Learned estimates of DFT results (not calculations):

Ti (P6_3/mmc, no. 194), dilute limit of I doping
functional: ML-r²SCAN
heat of solution from its element: 0.41 eV

GaSb0.125As0.875/GaP heterojunction (substrate: AlP0.6875Sb0.3125(001))
functional: ML-HSE06 + spin-orbit coupling
remark: this method failed a lab check
electron barrier from the first layer into the second: 0.07 eV